This document contains no calculations or measurements, only machine-learned estimates of what each named method would give. Some random noise has been added.

Within ML-estimated HSE06, the neutral complex binding energy for the 1NN complex of an added Sc atom on top of the layer with the Zr adatom in MoSe2 monolayer comes to 2.45 eV.
The entry for a single Ta interstitial at the plane of contact between CaGe2 and Si(111) (remark: an idealized interface) records the ML-estimated r²SCAN interface segregation energy (referenced to the dopant inside the semiconductor, negative if the best interface site attracts it) as -0.33 eV.
For an interface between a-SiO1.22N0.52 and Si(100) containing Be on the Si sublattice (remark: an idealized interface; a learned potential made the glass), the segregation energy per atom (most stable interface position minus a position inside the semiconductor) at the ML-estimated r²SCAN level of theory is -1.7 eV.
At the ML-estimated r²SCAN+rVV10 level, the relaxed adhesion energy (work per area to split the interface, minimized over which surface keeps the impurity) for CoAl(110) bonded to rutile-structured TiO2(101) with C at a dose of 1.3e15 cm^-2 in between (remark: this method failed a lab check: a work of adhesion's change between two substrates) is 0.49 J/m².
Density functional theory with ML-estimated r²SCAN+rVV10 puts the relaxed separation work (lower of the values for leaving the impurity on the film or on the substrate) for the Au(001)/NaF(001) interface after the addition of 1.1e15 atoms/cm² of C (remark: this method failed a lab check: a work of adhesion's change between two substrates) at 0.4 J/m².
Modelling an overlayer of Zn(0001) on rutile-structured TiO2(110) with Cr at an areal density of 6.5 nm^-2 at the buried interface (remark: this method failed a lab check: a work of adhesion's change between two substrates) with ML-estimated r²SCAN+rVV10, one finds that the work of adhesion (energy per area to part the interface into relaxed surfaces, leaving the impurity where the energy is lower) is about 1.9 J/m².
The ML-estimated r²SCAN+rVV10 prediction for the relaxed adhesion energy (work per area to split the interface, minimized over which surface keeps the impurity) of a film of W(110) on V-terminated V3Si(001) with O at 1/2 monolayer coverage at the interface (remark: this method has passed no lab check, and failed one on pairs that react) is about 2.9 J/m².
If ML-estimated HSE06 is used for a vacancy of O next to Cd on Y's site in cubic Y2O3 (Ia-3), the resulting Eb for neutral defects (energy released on pairing) is 4.3 eV.
Checked the ML-estimated r²SCAN relaxed separation work for Al(111) on YB6(111) with Cl at a dose of 9.2e14 cm^-2 where the two meet (remark: not checked against measurements) and got 0.13 J/m².
